(Al,Bi)O<sub>x</sub>-inserted amorphous SiO<sub>2</sub>/HfO<sub>2</sub> (inserted cations: 75% Al, 25% Bi) by ML-r2SCAN (remark: a learned potential made the glass; this method failed a lab check; the HfO2 is largely crystalline) => change in threshold voltage -0.13 V
(C,Ho)O<sub>x</sub>-inserted amorphous SiO<sub>2</sub>/HfO<sub>2</sub> (inserted cations: 75% C, 25% Ho) by ML-r2SCAN (remark: a learned potential made the glass; this method failed a lab check; the HfO2 is largely crystalline) => change in threshold voltage -0.49 V
amorphous SiO2/HfO2 with an oxide layer of Tm, at 10.9×10¹⁴ cations/cm² by ML-r2SCAN (remark: a learned potential made the glass; this method failed a lab check; the HfO2 is largely crystalline) => change in threshold voltage -0.24 V
(Sm,Sr)O<sub>x</sub>-inserted amorphous SiO<sub>2</sub>/HfO<sub>2</sub> (inserted cations: 50% Sm, 50% Sr) by ML-r2SCAN (remark: a learned potential made the glass; this method failed a lab check; the HfO2 is largely crystalline) => change in threshold voltage -0.89 V
(Ra,Nb)O<sub>x</sub>-inserted amorphous SiO<sub>2</sub>/HfO<sub>2</sub> (inserted cations: 75% Ra, 25% Nb) by ML-r2SCAN (remark: a learned potential made the glass; this method failed a lab check; the HfO2 is largely crystalline) => change in threshold voltage -0.99 V
(Ta,Pr)O<sub>x</sub>-inserted amorphous SiO<sub>2</sub>/HfO<sub>2</sub> (inserted cations: 50% Ta, 50% Pr) by ML-r2SCAN (remark: a learned potential made the glass; this method failed a lab check; the HfO2 is largely crystalline) => change in threshold voltage -0.33 V
(U,Zr)O<sub>x</sub>-inserted amorphous SiO<sub>2</sub>/HfO<sub>2</sub> (inserted cations: 50% U, 50% Zr) by ML-r2SCAN (remark: a learned potential made the glass; this method failed a lab check; the HfO2 is largely crystalline) => change in threshold voltage -0.17 V
a-SiO<sub>2</sub>/(Te,La)O<sub>x</sub>/a-HfO<sub>2</sub> (interlayer with Te:La = 50:50 and 3.6×10¹⁴ cations cm⁻²) by ML-r2SCAN (remark: a learned potential made the glass; this method failed a lab check; the HfO2 is largely crystalline) => change in threshold voltage -0.63 V
SiO<sub>2</sub>/HfO<sub>2</sub> (amorphous, dipole layer: Tb oxide, cation dose: 10.9×10¹⁴/cm²) by ML-r2SCAN (remark: a learned potential made the glass; this method failed a lab check; the HfO2 is largely crystalline) => change in threshold voltage -0.41 V
(Al,Cs)O<sub>x</sub>-inserted amorphous SiO<sub>2</sub>/HfO<sub>2</sub> (inserted cations: 75% Al, 25% Cs) by ML-r2SCAN (remark: a learned potential made the glass; this method failed a lab check; the HfO2 is largely crystalline) => change in threshold voltage -0.53 V
(Ag,Ta)O<sub>x</sub>-inserted amorphous SiO<sub>2</sub>/HfO<sub>2</sub> (inserted cations: 75% Ag, 25% Ta) by ML-r2SCAN (remark: a learned potential made the glass; this method failed a lab check; the HfO2 is largely crystalline) => change in threshold voltage -0.86 V
(V,Ge)O<sub>x</sub>-inserted amorphous SiO<sub>2</sub>/HfO<sub>2</sub> (inserted cations: 75% V, 25% Ge) by ML-r2SCAN (remark: a learned potential made the glass; this method failed a lab check; the HfO2 is largely crystalline) => change in threshold voltage -0.19 V
(Lu,Ag)O<sub>x</sub>-inserted amorphous SiO<sub>2</sub>/HfO<sub>2</sub> (inserted cations: 75% Lu, 25% Ag) by ML-r2SCAN (remark: a learned potential made the glass; this method failed a lab check; the HfO2 is largely crystalline) => change in threshold voltage -0.59 V
(Ge,Pa)O<sub>x</sub>-inserted amorphous SiO<sub>2</sub>/HfO<sub>2</sub> (inserted cations: 75% Ge, 25% Pa) by ML-r2SCAN (remark: a learned potential made the glass; this method failed a lab check; the HfO2 is largely crystalline) => change in threshold voltage -0.13 V
(Ba,Ra)O<sub>x</sub>-inserted amorphous SiO<sub>2</sub>/HfO<sub>2</sub> (inserted cations: 75% Ba, 25% Ra) by ML-r2SCAN (remark: a learned potential made the glass; this method failed a lab check; the HfO2 is largely crystalline) => change in threshold voltage -1.32 V
(Mg,Eu)O<sub>x</sub>-inserted amorphous SiO<sub>2</sub>/HfO<sub>2</sub> (inserted cations: 75% Mg, 25% Eu) by ML-r2SCAN (remark: a learned potential made the glass; this method failed a lab check; the HfO2 is largely crystalline) => change in threshold voltage -0.37 V
stack with Th oxide between amorphous SiO<sub>2</sub> and amorphous HfO<sub>2</sub> by ML-r2SCAN (remark: a learned potential made the glass; this method failed a lab check; the HfO2 is largely crystalline) => change in threshold voltage -0.41 V
(Bi,Nd)O<sub>x</sub>-inserted amorphous SiO<sub>2</sub>/HfO<sub>2</sub> (inserted cations: 50% Bi, 50% Nd) by ML-r2SCAN (remark: a learned potential made the glass; this method failed a lab check; the HfO2 is largely crystalline) => change in threshold voltage -0.67 V
(Gd,B)O<sub>x</sub>-inserted amorphous SiO<sub>2</sub>/HfO<sub>2</sub> (inserted cations: 75% Gd, 25% B) by ML-r2SCAN (remark: a learned potential made the glass; this method failed a lab check; the HfO2 is largely crystalline) => change in threshold voltage -0.36 V
(Cs,Sc)O<sub>x</sub>-inserted amorphous SiO<sub>2</sub>/HfO<sub>2</sub> (inserted cations: 50% Cs, 50% Sc) by ML-r2SCAN (remark: a learned potential made the glass; this method failed a lab check; the HfO2 is largely crystalline) => change in threshold voltage -1.09 V
(Sc,B)O<sub>x</sub>-inserted amorphous SiO<sub>2</sub>/HfO<sub>2</sub> (inserted cations: 75% Sc, 25% B) by ML-r2SCAN (remark: a learned potential made the glass; this method failed a lab check; the HfO2 is largely crystalline) => change in threshold voltage -0.13 V
stack with In oxide between amorphous SiO<sub>2</sub> and amorphous HfO<sub>2</sub> by ML-r2SCAN (remark: a learned potential made the glass; this method failed a lab check; the HfO2 is largely crystalline) => change in threshold voltage -0.17 V
(Sn,Nb)O<sub>x</sub>-inserted amorphous SiO<sub>2</sub>/HfO<sub>2</sub> (inserted cations: 75% Sn, 25% Nb) by ML-r2SCAN (remark: a learned potential made the glass; this method failed a lab check; the HfO2 is largely crystalline) => change in threshold voltage -0.09 V
amorphous SiO2/HfO2 with an oxide layer of 75% Ac and 25% Lu by ML-r2SCAN (remark: a learned potential made the glass; this method failed a lab check; the HfO2 is largely crystalline) => change in threshold voltage -0.51 V